Neural-network predictions for materials that may not exist (not calculations):

Formula & Theory & Remark & Young's modulus [GPa] \\
\hline
amorphous Ca$_{0.56}$Al$_{0.44}$O$_{1.22}$ & ML-r2SCAN+rVV10 & a learned potential made the glass & 87 \\
amorphous La49Hf39Al12 oxide & ML-r2SCAN+rVV10 & a learned potential made the glass & 103 \\